ML estimates for real and hypothetical materials

CuCoCr2Te6 (P-4m2) | ML-r2SCAN+rVV10 | Drude plasma frequency 2.78 eV